Estimates, from a fitted model

compound | ML-estimated lattice parameter c [Å]
NiCeP (P-62m, #189): 6.34
EuSi2RuGa4 (P4/mmm, #123): 8.15
FeCaTbSrO5 (P4mm, #99): 9.88
BaEu2Sb2O4F4 (I4/mmm): 16.14
Ti9BMo4 (P63/mmc, #194): 6.46
K2MnS2O6 (R-3m): 14.58
BiCo2S2 (I4/mmm, #139): 11.98
As2Li14N6O3 (P-3): 7.07
CsNaMnS2 (I4/mmm): 11.53
KAsSClO5 (P4/nmm, #129): 8.97
Ir0.4Re0.6 (P63/mmc, #194): 6.91
NdCo3.88Rh0.12B4 (P42/n, #86): 5.67
GaNaS2 (R-3c, #167): 10.11
ScSrAgF6 (P-31c, #163): 9.64
Cu2NiCa2Se2O2 (I4/mmm, #139): 18.60
TbGe2C2 (P4/mbm): 7.92
Nb2As0.58S0.42C (P63/mmc, #194): 13.12
Au3As (P-3c1, #165): 8.21
Cd2GeNi3 (R-3m, #166): 7.23
InO12Re3 (P63/m, #176): 8.04
Eu3BCrO9 (P3, #143): 6.61
Co2HfH2 (P6/mmm, #191): 4.432
CeCu0.777Ni0.333As2 (P4/nmm): 10.46
GdNb6Sn6 (P6/mmm): 9.43